Surrogate-model predictions

| Crystal | Theory | Remark | Work of separation [J/m²] |
|---|---|---|---|
| Pt2Te3(0001)/PtS(100) interface | ML-predicted r²SCAN+rVV10 | this method failed a lab check: work of separation | 1.1 |
| Ir(111) on LaInO3(100) (orthorhombic perovskite structure) | ML-predicted r²SCAN+rVV10 | this method failed a lab check: a work of adhesion's change between two substrates | 1.77 |
| Nb2O5(100)/ZnO2H2(010) interface | ML-predicted r²SCAN+rVV10 | - | 1.19 |
| PtTe2(0001)/CrN(100) interface | ML-predicted r²SCAN+rVV10 | this method failed a lab check: work of separation | 0.73 |
| SnO2(101)/LuTaO4(11-1) interface | ML-predicted r²SCAN+rVV10 | - | 1.46 |
| NiAl(110) on GeO2(100) (rutile structure) | ML-predicted r²SCAN+rVV10 | this method failed a lab check: a work of adhesion's change between two substrates | 1.02 |
| P-43n Ag3PO4(110) on Fm-3m SnF3(110) | ML-predicted r²SCAN+rVV10 | - | 0.55 |
| P4/mbm Hf3Si2(110) on Pnma BaBr2(100) | ML-predicted r²SCAN+rVV10 | this method failed a lab check: work of separation | 1.23 |
| Pt5Se4(001)/RbCaF3(110) interface | ML-predicted r²SCAN+rVV10 | this method failed a lab check: work of separation | 0.62 |
| Ti2C(100)/MoB(001) interface | ML-predicted r²SCAN+rVV10 | - | 4.79 |
| Pt(100)/TaS3(10-1) interface | ML-predicted r²SCAN+rVV10 | - | 1.46 |
| Im-3m Cr(110) on P-6m2 WC(10-10) | ML-predicted r²SCAN+rVV10 | - | 5.36 |
| Pd7Se4(010)/LaLuO3(001) interface | ML-predicted r²SCAN+rVV10 | this method failed a lab check: work of separation | 1.25 |
| Mg2SiO4(010)/ScNbO4(010) interface | ML-predicted r²SCAN+rVV10 | - | 1.71 |
| Bi2S3(100)/VFeSb(110) interface | ML-predicted r²SCAN+rVV10 | - | 1.45 |
| AlInN2(100) [wurtzite (11-20)]/LaYO3(110) interface | ML-predicted r²SCAN+rVV10 | - | 2.49 |